Properties predicted by machine learning (not calculations).

According to ML-r2SCAN0, SrSc4Si5O17 in P21/m has a static k value of 9.6.